Machine-learning estimates, not calculations

| formula | space group | system | functional | result |
|---|---|---|---|---|
| baddeleyite (zirconia) | - | Mg dopant on a Zr site complexed with an As dopant on a Zr site | estimated DFT-HSE06 | association energy (> 0 is attractive) for Fermi energy at mid-gap 0.72 eV |
| monoclinic hafnium oxide | P2_1/c | vanadium interstitial complexed with a Sn dopant on a Hf site | surrogate DFT-HSE06 | association energy (> 0 is attractive) for Fermi energy at the conduction band edge 0.04 eV |
| α-alumina | - | Te dopant on an O site complexed with a Si dopant on an Al site | ML-predicted DFT-HSE06 | association energy (> 0 is attractive) for Fermi energy at the conduction band edge 1.56 eV |
| GaN (gallium nitride) | - | Hf dopant on a Ga site complexed with a C dopant on a Ga site | estimated DFT-HSE06 | association energy (> 0 is attractive) for C_Ga⁺¹ + Hf_Ga⁺¹ + e⁻ -> (C_Ga–Hf_Ga)⁺¹ 0.55 eV |
| 4H-silicon carbide | P6_3mc | In dopant on a Si site complexed with a B dopant on a Si site | ML-DFT-HSE06 | association energy (> 0 is attractive) for neutral pair from neutral constituents 0.79 eV |
| beta-gallium oxide | - | Cl interstitial complexed with a Sb dopant on a Ga site | estimated DFT-HSE06 | association energy (> 0 is attractive) for Sb_Ga⁺¹ + Cl_i⁰ -> (Sb_Ga–Cl_i)⁺¹ 0.79 eV |
| Si (silicon) | - | Si interstitial complexed with a Lu substitutional | estimated DFT-HSE06 | association energy (> 0 is attractive) for Lu_Si⁺¹ + Si_i⁺² -> (Lu_Si–Si_i)⁺³ 1.54 eV |